Surrogate-model predictions for materials that may not exist:

| formula | symmetry | method | remark | result |
|---|---|---|---|---|
| Pb2LaBr2F5 | #12 | ML-r2SCAN+rVV10 | - | predicted E_gap 3.8 eV |
| NiHf7O16 | #15 | ML-r²SCAN | without LO-TO splitting | highest Γ-point phonon frequency 778 cm^-1 |
| a-SiO<sub>2</sub>–B<sub>2</sub>O<sub>3</sub>–CaO (88.9 mol% SiO<sub>2</sub>, 5.8 mol% B<sub>2</sub>O<sub>3</sub>, 5.3 mol% CaO) | - | ML-r2SCAN+rVV10 | a learned potential made the glass | density ρ 2.2 g/cm3 |
| Hf6Zr2C (11-20) | #166 | ML-RPBE | - | RPBE adsorption energy of N -3.0 eV |